Crystal; Theory; Remark; Interface separation energy [J/m2]
orthorhombic MgTi2O5 (001)/rhombohedral TeO3 (0001); ML-r2SCAN+rVV10; this method failed a lab check; 2.19
P-3m1 SrZn2P2(0001) on F-43m AlSb(110); ML-r2SCAN+rVV10; this method failed a lab check; 0.65
tetragonal NaMgAs (001)/monoclinic CuAl (001); ML-r2SCAN+rVV10; this method failed a lab check; 1.09
cubic SnTe (111)/hexagonal WSe2 (0001); ML-r2SCAN+rVV10; this method failed a lab check; 0.29
cubic Mo3Ge (100)/cubic Cs2SnCl6 (100); ML-r2SCAN+rVV10; this method failed a lab check; 0.53
cubic PbTe (100)/hexagonal Ti5Si3 (10-11); ML-r2SCAN+rVV10; this method failed a lab check; 1.92
orthorhombic SrHfO3 (010)/tetragonal MgGeAs2 (110); ML-r2SCAN+rVV10; this method failed a lab check; 1.11
P63/mmc Ti(0001) on Fm-3m Ca(111); ML-r2SCAN+rVV10; this method failed a lab check; 2.13
tetragonal Sn (110)/cubic Rh (111), lattice match 2; ML-r2SCAN+rVV10; this method failed a lab check; 3.26
tetragonal TiAl3 (001)/cubic PtAl (100); ML-r2SCAN+rVV10; this method failed a lab check; 3.26
tetragonal NbP (001)/tetragonal Na3PaF8 (001); ML-r2SCAN+rVV10; this method failed a lab check; 1.02
cubic Pt (111)/cubic Be2C (111); ML-r2SCAN+rVV10; this method failed a lab check; 2.46
hexagonal YGa2 (10-11)/monoclinic HfZrO4 (001) [ferroelectric hafnia (100)]; ML-r2SCAN+rVV10; this method failed a lab check; 1.40
cubic ErMg (100)/cubic MgO (100); ML-r2SCAN+rVV10; this method failed a lab check; 0.84
cubic ZnSe (110)/cubic Y2Ti2O7 (100); ML-r2SCAN+rVV10; this method failed a lab check; 0.72
I4/mcm Ir3Si(001) on Fm-3m Cu(100), fit 4; ML-r2SCAN+rVV10; this method failed a lab check; 4.22
cubic TmAu (110)/cubic Ag (100); ML-r2SCAN+rVV10; this method failed a lab check; 2.23
orthorhombic MgTi2O5 (110)/cubic KBr (100); ML-r2SCAN+rVV10; this method failed a lab check; 0.38
cubic NaF (100)/cubic CdS (100); ML-r2SCAN+rVV10; this method failed a lab check; 0.42
P63/mmc Zr(10-11) on P-3m1 ZrSe2(0001), fit 2; ML-r2SCAN+rVV10; this method failed a lab check; 2.00
P21/m ZrTe3(001) on I4/mmm TiH2(112), fit 2; ML-r2SCAN+rVV10; this method failed a lab check; 1.20
trigonal SiTe2 (0001)/cubic Ag (111), lattice match 2; ML-r2SCAN+rVV10; this method failed a lab check; 1.09
cubic CaF2 (110)/cubic Li2S (110), lattice match 3; ML-r2SCAN+rVV10; this method failed a lab check; 0.97
cubic TiIr3 (100)/cubic KMgF3 (100); ML-r2SCAN+rVV10; this method failed a lab check; 0.98